Surrogate-model predictions

1. ditellurium pentoxide (100) on top of sodium sulfide (111): ML-predicted r²SCAN+rVV10 work per unit area to separate the interface into two free surfaces 1.29 J/m2
2. CaTi2O4(021) on top of indium nitride (10-10): ML-predicted r²SCAN+rVV10 (remark: this method failed a lab check: work of separation) work per unit area to separate the interface into two free surfaces 2.73 J/m2
3. Cmcm TiSi2(021) on Fm-3m Co(111): ML-predicted r²SCAN+rVV10 work per unit area to separate the interface into two free surfaces 3.68 J/m2
4. zirconium nitride (100) on top of molybdenum diselenide (0001): ML-predicted r²SCAN+rVV10 (remark: this method failed a lab check: work of separation) work per unit area to separate the interface into two free surfaces 0.89 J/m2
5. Fm-3m Cu(110) on F-43m InP(110): ML-predicted r²SCAN+rVV10 (remark: this method failed a lab check: work of separation) work per unit area to separate the interface into two free surfaces 1.77 J/m2
6. barium hexafluorogermanate (01-12) on top of cesium lead fluoride (100): ML-predicted r²SCAN+rVV10 work per unit area to separate the interface into two free surfaces 0.63 J/m2
7. TaNi2(112) on top of nickel disilicide (111): ML-predicted r²SCAN+rVV10 work per unit area to separate the interface into two free surfaces 4.39 J/m2
8. aluminum arsenide (110) on top of strontium orthotitanate (110): ML-predicted r²SCAN+rVV10 work per unit area to separate the interface into two free surfaces 1.22 J/m2
9. tantalum(V) nitride (001) on top of tin diselenide (0001): ML-predicted r²SCAN+rVV10 work per unit area to separate the interface into two free surfaces 0.56 J/m2
10. titanium digermanide (010) on top of bcc tungsten(110): ML-predicted r²SCAN+rVV10 work per unit area to separate the interface into two free surfaces 4.04 J/m2
11. titanium monoboride (001) on top of MgAg(111): ML-predicted r²SCAN+rVV10 work per unit area to separate the interface into two free surfaces 2.49 J/m2
12. niobium monoxide (100) on top of cubic tantalum nitride (100): ML-predicted r²SCAN+rVV10 work per unit area to separate the interface into two free surfaces 4.69 J/m2
13. ZrW2(100) on top of hafnium diboride (11-20): ML-predicted r²SCAN+rVV10 work per unit area to separate the interface into two free surfaces 5.64 J/m2
14. zirconium monosilicide (210) with a palladium(001) overlayer: ML-predicted r²SCAN+rVV10 (remark: this method has passed no lab check, and failed one on pairs that react) reversible work per unit area to separate the interface into two free surfaces 4.41 J/m2
15. Fm-3m K2S(111) on P-421m BaTe3(101): ML-predicted r²SCAN+rVV10 work per unit area to separate the interface into two free surfaces 0.32 J/m2
16. vanadium phosphide (10-10) on top of LuIr2(110): ML-predicted r²SCAN+rVV10 work per unit area to separate the interface into two free surfaces 3.4 J/m2